Machine-learning estimates, not calculations

{"formula": "alpha-quartz SiO2", "sg": "P3221", "case": "P_Si-S_O complex", "xc": "ML-HSE06", "remark": "shallow levels aren't counted", "E(+1/-1) − E_VBM [eV]": 5.55}
{"formula": "HfO2", "sg": "P21/c", "case": "N migration by the interstitial mechanism, monoclinic, charge +3", "xc": "surrogate HSE06", "migration barrier [eV]": 1.93}